Properties predicted by machine learning for real and hypothetical materials (not first-principles results):

ML-HSE predicts that interstitial Li in SrS [Fm-3m] (remark: further charges may be stable) has a transition level below conduction band (+1/0) of 0.04 eV.
ML-r2SCAN with HSE06 band edges gives Al replacing Ge in tetragonal Zn2GeZrAs4 [I-4, no. 82] (remark: further charges may be stable) a transition level below conduction band (+1/0) of 1.21 eV.
ML-r2SCAN+rVV10 with HSE06 band edges predicts that F on S's site in LaInMo6Se3S12 [P21] (remark: further charges may be stable) has a transition level below conduction band (+1/0) of 0.77 eV.
ML-HSE predicts that Co replacing Cu in monoclinic Cu3Ga3Te4Se2 [C2, no. 5] (remark: further charges may be stable) has a transition level below conduction band (+1/0) of 0.64 eV.
ML-r2SCAN with HSE06 band edges predicts that Ir vacancy in Ti2Ir2BiAs [Pm] (remark: further charges may be stable) has a transition level below conduction band (+1/0) of 0.28 eV.
ML-HSE gives the Se self-interstitial in rhombohedral Cd5SeO4 [R3m, no. 160] (remark: further charges may be stable) a transition level below conduction band (+1/0) of 0.27 eV.
ML-HSE predicts that a Ca antisite on the Zn site in tetragonal Ca2ZnN2 [I4/mmm, no. 139] (remark: further charges may be stable) has a transition level below conduction band (+1/0) of 1.43 eV.
ML-HSE predicts that Te replacing As in monoclinic Ca2Zn2As3 [C2/m, no. 12] (remark: further charges may be stable) has a transition level below conduction band (+1/0) of 0.01 eV.
ML-DD-RSH-CAM gives Mg in an interstitial position in cubic CaLu2O4 [Fd-3m, no. 227] (remark: further charges may be stable) a transition level below conduction band (+1/0) of 0.70 eV.
ML-HSE predicts that Er replacing Pd in orthorhombic Sc2PdO5 [Pnma, no. 62] (remark: further charges may be stable; 4f levels left out) has a transition level below conduction band (+1/0) of 2.37 eV.
ML-HSE gives Y replacing Cd in tetragonal AgCd2InS4 [I-42m, no. 121] (remark: further charges may be stable) a transition level below conduction band (+1/0) of 0.00 eV.
ML-HSE gives Se replacing As in cubic TaRuAs [F-43m, no. 216] (remark: further charges may be stable) a transition level below conduction band (+1/0) of 0.00 eV.
ML-HSE gives Y on Th's site in ThNI [P4/nmm] (remark: further charges may be stable) a transition level below conduction band (+1/0) of 3.30 eV.
ML-r2SCAN with HSE06 band edges predicts that Ba replacing K in monoclinic K2PdO3 [C2/c, no. 15] (remark: further charges may be stable) has a transition level below conduction band (+1/0) of 0.72 eV.
ML-r2SCAN+rVV10 with HSE06 band edges gives Te replacing Se in monoclinic As2SeS2 [P2_1/c, no. 14] (remark: further charges may be stable) a transition level below conduction band (+1/0) of 1.66 eV.
ML-r2SCAN with HSE06 band edges predicts that a N antisite on the Ga site in orthorhombic Ca2GaPN4 [Pmn2_1, no. 31] (remark: further charges may be stable) has a transition level below conduction band (+1/0) of 2.56 eV.
ML-r2SCAN+rVV10 with HSE06 band edges gives Cl replacing O in orthorhombic Hg2GeO4 [Fddd, no. 70] (remark: further charges may be stable) a transition level below conduction band (+1/0) of 0.04 eV.
ML-HSE gives vanadium replacing Ca in cubic Ca3SnO [Pm-3m, no. 221] (remark: further charges may be stable) a transition level below conduction band (+1/0) of 0.36 eV.
ML-HSE predicts that a Sb antisite on the Bi site in monoclinic Bi2VSbO6 [P2_1/c, no. 14] (remark: further charges may be stable) has a transition level below conduction band (+1/0) of 1.78 eV.
ML-r2SCAN with HSE06 band edges predicts that the Bi vacancy in half-Heusler DyNiBi (remark: further charges may be stable; 4f levels left out) has a transition level below conduction band (+1/0) of 0.07 eV.
ML-HSE gives F replacing Se in rhombohedral Na3Al2GaSe6 [R-3, no. 148] (remark: further charges may be stable) a transition level below conduction band (+1/0) of 0.20 eV.
ML-r2SCAN with HSE06 band edges predicts that interstitial Li in Sc2Se3 [Fddd] (remark: further charges may be stable) has a transition level below conduction band (+1/0) of 0.01 eV.
ML-r2SCAN+rVV10 with HSE06 band edges gives the Bi vacancy in orthorhombic S2MgBiSb [Cmc2_1, no. 36] (remark: further charges may be stable) a transition level below conduction band (+1/0) of 0.83 eV.
ML-DD-RSH-CAM gives interstitial Hf in HfW2O8 [C2/c] (remark: further charges may be stable) a transition level below conduction band (+1/0) of 1.15 eV.
ML-HSE predicts that Nb replacing Zr in triclinic ZrTiO4 [P-1, no. 2] (remark: further charges may be stable) has a transition level below conduction band (+1/0) of 1.18 eV.
ML-r2SCAN with HSE06 band edges gives a Mg antisite on the Te site in cubic MgBe3Te4 [P-43m, no. 215] (remark: further charges may be stable) a transition level below conduction band (+1/0) of 1.17 eV.
ML-DD-RSH-CAM predicts that the C vacancy in trigonal SnC [P3m1, no. 156] (remark: further charges may be stable) has a transition level below conduction band (+1/0) of 0.39 eV.
ML-HSE gives a Se antisite on the Mo site in hexagonal W2MoSe6 [P-6m2, no. 187] (remark: further charges may be stable) a transition level below conduction band (+1/0) of 1.39 eV.
ML-DD-RSH-CAM gives Nb replacing Zr in hexagonal K2ZrSi3O9 [P6_3/m, no. 176] (remark: further charges may be stable) a transition level below conduction band (+1/0) of 3.11 eV.
ML-r2SCAN+rVV10 with HSE06 band edges gives interstitial H in Cs2Ni3S4 [P63/mmc] (remark: further charges may be stable) a transition level below conduction band (+1/0) of 1.61 eV.
ML-HSE gives the Ni self-interstitial in orthorhombic SrNiO2 [Cmcm, no. 63] (remark: further charges may be stable) a transition level below conduction band (+1/0) of 1.28 eV.
ML-HSE predicts that Li replacing Zn in triclinic ZnTaO3F [P-1, no. 2] (remark: further charges may be stable) has a transition level below conduction band (+1/0) of 5.24 eV.